# Approximate values from a learned model for known or invented materials

Calculations on the (114) facet of Ge3CoO4 [P-4m2] with an ML model of the study of adsorption in HSE06 (starting from r²SCAN's structures) yield an E_ads of CO (HSE06) of -0.46 eV.
Calculations on the (10-12) facet of MgCr2 [P63/mmc] with an ML model of the study of adsorption in HSE06 (starting from r²SCAN's structures) yield an E_ads of OH (HSE06) of -1.85 eV.
With an ML model of the study of adsorption in HSE06 (starting from r²SCAN's structures), we obtain for the (104) facet of CoFeN [P4mm] a HSE06 ΔE_ads(H) of -0.63 eV.
With an ML model of the study of adsorption in HSE06 (starting from r²SCAN's structures), we obtain for the (10-1) surface of TlSc3Se5 [P21/m] a HSE06 ΔE_ads(Cl) of -0.16 eV.
With ML-RPBE, we obtain for the (110) surface of VNi2Al5 [I4/mmm] a N adsorption energy (RPBE) of -0.87 eV.
Calculations on the (0001) surface of Mg2V2O7 [P-3] with ML-RPBE yield an O adsorption energy (RPBE) of 3.96 eV.
With ML-RPBE, we obtain for the (101) facet of UPt7Zn2 [C2/m] a S adsorption energy (RPBE) of -1.40 eV.
With an ML model of the study of adsorption in HSE06 (starting from r²SCAN's structures), we obtain for the (20-1) surface of CdV2O6 [C2/m] an E_ads of OH (HSE06) of 2.41 eV.
With an ML model of the study of adsorption in HSE06 (starting from r²SCAN's structures), we obtain for the (10-10) facet of Ti2YN [P63/mmc] a HSE06 ΔE_ads(H) of -1.32 eV.
Calculations on the (10-12) facet of GaO3 [P6322] with ML-r2SCAN yield a nitrogen adsorption energy calculated with the r²SCAN functional of 1.48 eV.
Calculations on the (011) facet of Ni3RhGe4 [Pm] with ML-r2SCAN yield a fluorine adsorption energy calculated with the r²SCAN functional of -0.82 eV.
With ML-RPBE, we obtain for the (11-3) facet of LaPt2Al3 [C2/m] a ΔE_CO* (RPBE) of -0.97 eV.
Calculations on the (102) surface of Bi2ZnHfTe6 [P21/c] with an ML model of the study of adsorption in HSE06 (starting from r²SCAN+rVV10's structures) yield an E_ads of CO (HSE06) of -0.37 eV.
Calculations on the (100) surface of MgZr3Hf4 [Pm-3m] with ML-RPBE yield a H adsorption energy (RPBE) of -0.74 eV.
With ML-r2SCAN, we obtain for the (001) facet of SrFeGa4 [Pmma] an E_ads of H2O (r2SCAN) of -0.75 eV.
With ML-RPBE, we obtain for the (0001) facet of BeHfTe [P-3m1] a H adsorption energy (RPBE) of 0.44 eV.